Estimated by a model fitted to DFT

Q: What does ML-estimated r2SCAN+rVV10 give for P-421m AgYTe2(001) on P21/c TaON(100)?
A: The work of interfacial separation is 1.1 J/m2.

Task: estimate the ML-estimated r2SCAN+rVV10 result for tetragonal MgF$_2$(110) deposited on cubic K$_2$S(110).
Answer: work of interfacial separation 0.5 J/m2

Q: What does ML-estimated r2SCAN+rVV10 give for rhombohedral PtCoO$_2$(01-12) deposited on orthorhombic Ag$_3$PS$_4$(010) (remark: this method failed a lab check: work of separation)?
A: The work of interfacial separation is 0.9 J/m2.

Task: estimate the ML-estimated r2SCAN+rVV10 result for Al(001) on SrF2(111) (fluorite structure) (remark: this method failed a lab check: a work of adhesion's change between two substrates).
Answer: work of separation (WoS) 0.4 J/m2

Task: estimate the ML-estimated r2SCAN+rVV10 result for cubic PdCu$_3$(100) deposited on cubic C(111) (remark: this method failed a lab check: work of separation).
Answer: work of interfacial separation 3.8 J/m2

Task: estimate the ML-estimated r2SCAN+rVV10 result for P4/mcc NbTe4(111) on P-31m SrSb2O6(11-20) (remark: this method failed a lab check: work of separation).
Answer: work of interfacial separation 0.9 J/m2

Q: What does ML-estimated r2SCAN+rVV10 give for K2PtCl6(100)/MgTe2(100)?
A: The work of interfacial separation is 0.3 J/m2.

Q: What does ML-estimated r2SCAN+rVV10 give for cubic V$_3$Sn(110) deposited on tetragonal Rb$_2$HgO$_2$(001) (remark: this method failed a lab check: work of separation)?
A: The work of interfacial separation is 0.4 J/m2.

Task: estimate the ML-estimated r2SCAN+rVV10 result for Pm-3m ErMg(110) on Fm-3m HfB12(110).
Answer: work of interfacial separation 4.4 J/m2

Task: estimate the ML-estimated r2SCAN+rVV10 result for cubic AcH$_2$(111) deposited on cubic TiC(100).
Answer: work of interfacial separation 1.6 J/m2

Task: estimate the ML-estimated r2SCAN+rVV10 result for cubic V$_3$Sn(100) deposited on cubic Nb$_3$Ge(100).
Answer: work of interfacial separation 4.7 J/m2

Task: estimate the ML-estimated r2SCAN+rVV10 result for R-3m Sb2Te3(0001) on P-3m1 MgCl2(0001).
Answer: work of interfacial separation 0.2 J/m2

Task: estimate the ML-estimated r2SCAN+rVV10 result for rhombohedral NaBiO$_3$(0001) deposited on orthorhombic NdBO$_3$(011).
Answer: work of interfacial separation 1.3 J/m2

Q: What does ML-estimated r2SCAN+rVV10 give for Fm-3m ScS(100) on Pnma GeSe(100) (remark: this method failed a lab check: work of separation)?
A: The work of interfacial separation is 0.7 J/m2.

Q: What does ML-estimated r2SCAN+rVV10 give for hexagonal PtSn(10-10) deposited on hexagonal PdTe(10-10)?
A: The work of interfacial separation is 1.8 J/m2.

Task: estimate the ML-estimated r2SCAN+rVV10 result for orthorhombic SrNbO$_3$(010) deposited on orthorhombic IrGe(001).
Answer: work of interfacial separation 1.9 J/m2

Q: What does ML-estimated r2SCAN+rVV10 give for cubic Nb(100) deposited on tetragonal TiAl$_3$(101)?
A: The work of interfacial separation is 3.8 J/m2.

Q: What does ML-estimated r2SCAN+rVV10 give for tetragonal NbTe$_4$(111) deposited on orthorhombic InI(001) (remark: this method failed a lab check: work of separation)?
A: The work of interfacial separation is 0.3 J/m2.

Q: What does ML-estimated r2SCAN+rVV10 give for trigonal MgAl$_2$C$_2$(0001) deposited on tetragonal PbTiO$_3$(100)?
A: The work of interfacial separation is 2 J/m2.

Q: What does ML-estimated r2SCAN+rVV10 give for tetragonal Gd$_2$BiO$_2$(103) deposited on orthorhombic Pd$_3$S(111)?
A: The work of interfacial separation is 2.1 J/m2.

Q: What does ML-estimated r2SCAN+rVV10 give for cubic NbO(110) deposited on cubic ScB$_{12}$(110)?
A: The work of interfacial separation is 3.2 J/m2.

Task: estimate the ML-estimated r2SCAN+rVV10 result for Im-3m Li(110) on I-42d CuBS2(110) (remark: this method failed a lab check: work of separation).
Answer: work of interfacial separation 1.4 J/m2

Q: What does ML-estimated r2SCAN+rVV10 give for monoclinic TaAs$_2$(20-1) deposited on trigonal ZrTe$_2$(0001)?
A: The work of interfacial separation is 0.4 J/m2.

Task: estimate the ML-estimated r2SCAN+rVV10 result for cubic Ni(100) deposited on trigonal Ta$_2$C(10-10).
Answer: work of interfacial separation 5.8 J/m2